Estimates from a network trained on simulations (not first-principles results):

crystal & theory & remark & electron barrier from the first layer into the second [eV] \\
\hline
interface of In0.0625Ga0.9375As0.9375P0.0625 with GaAs, coherently strained to (110)-oriented GaAs & ML-HSE06 + spin-orbit coupling & this method failed a lab check & 0.04 \\
InP/AlAs on InAs(001) & ML-HSE06 + spin-orbit coupling & this method failed a lab check & 0.35 \\
ZnS0.9375Te0.0625/Al0.6875Ga0.3125P on In0.4375Al0.5625As(001) & ML-HSE06 + spin-orbit coupling & this method failed a lab check & -0.15 \\
interface of Si with Si0.625Ge0.3125Sn0.0625, coherently strained to (001)-oriented Si0.6875Ge0.3125 & ML-HSE06 + spin-orbit coupling & this method failed a lab check & 0.29 \\
interface of Al0.0625Ga0.9375N with In0.1875Al0.8125N, coherently strained to (0001)-oriented ZnO & ML-HSE06 + spin-orbit coupling & this method failed a lab check & 0.33 \\
interface of Hg0.3125Zn0.6875S with AlAs0.9375Sb0.0625, coherently strained to (110)-oriented GaAs & ML-HSE06 + spin-orbit coupling & this method failed a lab check & 0.71 \\
interface of CdSe0.3125Te0.6875 with CdTe, coherently strained to (001)-oriented GaSb & ML-HSE06 + spin-orbit coupling & this method failed a lab check & 0.36 \\
InAs0.75P0.25/InP on GaAs(001) & ML-HSE06 + spin-orbit coupling & this method failed a lab check & 0.35 \\
interface of In0.5625Ga0.4375As0.875P0.125 with Ge, coherently strained to (110)-oriented GaAs & ML-HSE06 + spin-orbit coupling & this method failed a lab check & 0.23 \\
interface of Zn0.3125Cd0.6875Se with In0.3125Al0.375Ga0.3125As, coherently strained to (001)-oriented In0.375Ga0.625As & ML-HSE06 + spin-orbit coupling & this method failed a lab check & 0.41 \\
interface of CdTe with AlAs0.5625Sb0.4375, coherently strained to (001)-oriented GaSb & ML-HSE06 + spin-orbit coupling & this method failed a lab check & 0.12 \\
interface of Hg0.3125Cd0.6875S with In0.125Ga0.875As0.25Sb0.75, coherently strained to (001)-oriented GaSb & ML-HSE06 + spin-orbit coupling & this method failed a lab check & 0.49 \\
interface of In0.5Al0.1875Ga0.3125As with Cd0.3125Mg0.6875S0.4375Se0.5625, coherently strained to (001)-oriented InP & ML-HSE06 + spin-orbit coupling & this method failed a lab check & 0.46 \\
interface of Zn0.25Cd0.75Se with MgSe0.9375Te0.0625, coherently strained to (110)-oriented Ge & ML-HSE06 + spin-orbit coupling & this method failed a lab check & 0.92 \\
interface of Al0.5625Ga0.4375N with In0.125Al0.375Ga0.5N, coherently strained to (0001)-oriented GaN & ML-HSE06 + spin-orbit coupling & this method failed a lab check & -0.62 \\
In0.375Ga0.625As/In0.25Ga0.75As0.0625P0.9375 on GaAs(001) & ML-HSE06 + spin-orbit coupling & this method failed a lab check & 0.58 \\